Estimated by a model fitted to DFT

At the ML-estimated r2SCAN level, vacancy-mediated S_Rh (V_Rh partner) in Rh (fcc) shows a migration barrier of 1.18 eV. According to surrogate HSE06, Cd hopping via vacancies in SiC [F-43m] (3C, on Si's site, paired with a vacancy of Si, charge +2) has a migration barrier of 5.44 eV.